Within ML-r2SCAN, a ZrC/F-terminated diamond(110) stack is found to have a γ_int of -3.6 J/m2.